| Formula | Symmetry | Method | Estimated min. direct gap (incl. SOC) [eV] |
|---|---|---|---|
| FrAuO2 | Cmcm, no. 63 | ML-r2SCAN+rVV10 | 2.13 |